AlGa3N4 (P-43m, No. 215), S atom occupying a N lattice site, in the growth limit that most favours this defect by ML-r2SCAN with HSE06 band edges (remark: further charges may be stable) → defect formation energy with E_F halfway between the VBM and CBM 1.20 eV
Zn0.8125Mg0.1875S0.3125Se0.6875–AlxGa1−xSb (x = 0.6875) heterointerface, coherently strained to (001)-oriented AlAs0.3125P0.6875 by ML-HSE06+SOC (remark: this method failed a lab check) → ΔE_c (Al0.6875Ga0.3125Sb relative to Zn0.8125Mg0.1875S0.3125Se0.6875) -0.21 eV
amorphous Te72Ni28 oxide by ML-r2SCAN+rVV10 (remark: a learned potential made the glass) → formation energy -1.18 eV atom⁻¹
Ra4Rb2TeSeS6 (P-1, No. 2), calculated at 300 K by ML-r2SCAN+rVV10 → isotopically pure κ_ph 0.83 W/mK
Hf2Pd2AlSb (I-42d), C on Sb's site by ML-r2SCAN with HSE06 band edges (remark: further charges may be stable) → (0/-) level relative to the valence band maximum 0.12 eV
film of R-3c LaAlO3(10-14) on Pbca PdSe2(001) by ML-r2SCAN+rVV10 with HSE06 band edges → ΔE_v (LaAlO3 relative to PdSe2) -2.38 eV
TiPtPdFeO6 (Cccm, No. 66) by ML-DFT-HSE06 → estimated band gap E_g 1.35 eV
GaSb/In0.5625Ga0.4375As0.875Sb0.125 on In0.5Al0.5As(001) by ML-HSE06+SOC (remark: this method failed a lab check) → ΔE_c (In0.5625Ga0.4375As0.875Sb0.125 relative to GaSb) -0.87 eV
film of Pm-3m TlCl(100) on Pnma SnS(100) by ML-r2SCAN+rVV10 with HSE06 band edges → ΔE_v (TlCl relative to SnS) -0.63 eV
Ag4Ca3F11 (P63/mcm, No. 193) by ML-DFT-r2SCAN → shear elastic modulus 18.9 GPa
Zn7SrO8 (Cm, No. 8), neutral missing O atom, under oxygen-rich conditions by ML-DFT-r2SCAN → formation enthalpy 3.87 eV
Cu(001)/HfSiO4(101) (zircon structure) by ML-r2SCAN+rVV10 with HSE06 band edges → electron Schottky barrier 3.52 eV
Zr2N2Te(0001) (P-3m1, No. 164) by ML-r2SCAN+rVV10 → surface energy γ 0.88 J/m^2
Im-3m Ta(110) on Fm-3m LiCl(100), fit 2 by ML-r2SCAN+rVV10 with HSE06 band edges (remark: this method failed a lab check) → electron Schottky barrier 3.16 eV
amorphous Ti0.6Tb0.4O1.8/SiGe interface by ML-r2SCAN with hybrid band edges (remark: a learned potential made the glass; this method failed a lab check; 4f levels left out) → conduction-band offset ΔE_c (Ti0.6Tb0.4O1.8 relative to SiGe) 1.06 eV
Hf (P63/mmc), dilute Zn solute by ML-DFT-r2SCAN → enthalpy of dissolution of the solute from its elemental form 0.03 eV
IrNbB(111) (Pnma, No. 62) by ML-DFT-r2SCAN → WF 4.36 eV
amorphous Zr41Ti38Sr21 oxide by ML-DFT-r2SCAN (remark: a learned potential made the glass) → ε(0) 21.2
Sr3Si2O7 (I4/mmm, No. 139), Ag atom occupying a Sr lattice site by ML-r2SCAN with HSE06 band edges (remark: further charges may be stable) → (0/-) level relative to the valence band maximum 1.54 eV
Fd-3m HfW2(111) deposited on Fm-3m Cu(110) by ML-r2SCAN+rVV10 (remark: this method failed a lab check) → ideal work of separation (W_sep) 4.55 J/m^2
1L-HfS2 supported on Td-WTe2 by ML-r2SCAN+rVV10 → unrelaxed work of separation W_sep 0.25 J/m^2
Ag6Mn2Ba4Se9 (P-42m, No. 111) by ML-r2SCAN+rVV10 → electron effective mass 0.28 m_e
Nb(110)/CoSi(110) (FeSi structure) by ML-r2SCAN+rVV10 (remark: this method failed a lab check) → separation work 4.10 J/m^2
TaBaSbO6(0001) (P312, No. 149) by ML-DFT-r2SCAN → ionisation energy 4.76 eV